Estimated by a model fitted to DFT

estimated r2SCAN+rVV10 gives Pm-3m TbMg(111) on R-3 CaMgC2O6(10-11) (remark: this method failed a lab check: work of separation) a work of separation (WoS) of 0.98 J/m².
estimated r2SCAN+rVV10 gives the orthorhombic BaPd(010)/cubic Nb3Pt(100) interface a work of separation (WoS) of 1.99 J/m².
estimated r2SCAN+rVV10 predicts that the delafossite PtCoO2(0001)/monoclinic CoGe(001) interface has a work of separation (WoS) of 4.59 J/m².
estimated r2SCAN+rVV10 gives the NbSi2(0001)–Ba(110) interface (remark: this method has passed no lab check, and failed one on pairs that react) an interfacial cleavage energy of 1.91 J/m².
estimated r2SCAN+rVV10 predicts that C2/m TaAs2(20-1) on Pm-3m HfRu(100) has a work of separation (WoS) of 3.59 J/m².
estimated r2SCAN+rVV10 gives Cmc21 Cs2Se3(110) on P2/c GdTaO4(010) a work of separation (WoS) of 0.45 J/m².
estimated r2SCAN+rVV10 gives the L21 Co2MnAl(110)/cubic ZrIr3(100) interface a work of separation (WoS) of 5.2 J/m².
estimated r2SCAN+rVV10 predicts that the hexagonal Al5C3N(0001)/tetragonal Bi2O2Te(112) interface has a work of separation (WoS) of 0.64 J/m².
estimated r2SCAN+rVV10 predicts that the bcc V(110)/bcc Na(100) interface has a work of separation (WoS) of 1.2 J/m².
estimated r2SCAN+rVV10 gives the perovskite Ti3AlC(110)/SiO2(100) [I-42d] interface (remark: this method failed a lab check: work of separation) a work of separation (WoS) of 3.33 J/m².
estimated r2SCAN+rVV10 predicts that the trigonal TiSe2(0001)/β-Ta2N(0001) interface has a work of separation (WoS) of 2.43 J/m².
estimated r2SCAN+rVV10 gives the α-Mg3Sb2(0001)/zinc-blende BeTe(110) interface a work of separation (WoS) of 0.47 J/m².
estimated r2SCAN+rVV10 gives the body-centered tetragonal In(001)/triclinic HfZrO4(110) [baddeleyite (110)] interface (remark: this method failed a lab check: work of separation) a work of separation (WoS) of 0.79 J/m².
estimated r2SCAN+rVV10 predicts that I4/mcm Co2B(110) on P21/c XeF3(10-1) (remark: this method failed a lab check: work of separation) has a work of separation (WoS) of 3.57 J/m².
estimated r2SCAN+rVV10 predicts that the orthorhombic MgSiN2(100)/rhombohedral AgInO2(01-12) interface has a work of separation (WoS) of 1.74 J/m².
estimated r2SCAN+rVV10 gives the corundum-type In2O3(11−20)–CuZn(110) interface (remark: this method failed a lab check: a work of adhesion's change between two substrates) an interfacial cleavage energy of 1.3 J/m².
estimated r2SCAN+rVV10 predicts that the oP10-CrB4(001)/tetragonal CdAs2(110) interface (remark: this method failed a lab check: work of separation) has a work of separation (WoS) of 1.55 J/m².
estimated r2SCAN+rVV10 predicts that the tetragonal NbTe4(111)/cubic MgAu(111) interface has a work of separation (WoS) of 1.29 J/m².
estimated r2SCAN+rVV10 gives the fcc Cu(111)/rhombohedral LiPb(01-12) interface a work of separation (WoS) of 1.78 J/m².
estimated r2SCAN+rVV10 predicts that the hexagonal LaGa2(10-11)/rhombohedral Sb2Te3(0001) interface (remark: this method failed a lab check: work of separation) has a work of separation (WoS) of 0.78 J/m².
estimated r2SCAN+rVV10 gives Fm-3m CoSi2(110) on F-43m NiMnSb(110) a work of separation (WoS) of 2.74 J/m².
estimated r2SCAN+rVV10 predicts that Cmcm YGe(010) on Fm-3m Ni(111) has a work of separation (WoS) of 3.49 J/m².
estimated r2SCAN+rVV10 gives Fddd SrN6(011) on Fddd Ag2SeO4(011) a work of separation (WoS) of 0.79 J/m².
estimated r2SCAN+rVV10 predicts that the cubic Sc3InN(100)/cubic CsPbCl3(100) interface (remark: this method failed a lab check: work of separation) has a work of separation (WoS) of 1.4 J/m².
estimated r2SCAN+rVV10 predicts that Im-3m K(100) on I4/mcm Mo2B(001) has a work of separation (WoS) of 1.28 J/m².
estimated r2SCAN+rVV10 gives the TiSi2(010) [Fddd]/α-GaGeTe(0001) interface (remark: this method failed a lab check: work of separation) a work of separation (WoS) of 0.47 J/m².
estimated r2SCAN+rVV10 predicts that the tetragonal BaMoO4(112)/orthorhombic Ag2BaSnS4(100) interface has a work of separation (WoS) of 0.76 J/m².
estimated r2SCAN+rVV10 predicts that the ZnTiO3(10−14)–Sn(100) interface (remark: this method failed a lab check: a work of adhesion's change between two substrates) has an interfacial cleavage energy of 0.53 J/m².
estimated r2SCAN+rVV10 predicts that I41/amd TiO2(112) on Pmc21 InGaN2(010) [wurtzite (10-10)] has a work of separation (WoS) of 1.16 J/m².
estimated r2SCAN+rVV10 gives the tetragonal Rb2CaH4(001)/tetragonal AgTaF6(001) interface a work of separation (WoS) of 0.84 J/m².
estimated r2SCAN+rVV10 predicts that the hexagonal Cd(0001)/hexagonal YCuO2(10-10) interface (remark: this method failed a lab check: work of separation) has a work of separation (WoS) of 0.67 J/m².
estimated r2SCAN+rVV10 gives the CrB-type NiB(010)/orthorhombic Sr3Sn2O7(100) interface (remark: this method failed a lab check: work of separation) a work of separation (WoS) of 0.8 J/m².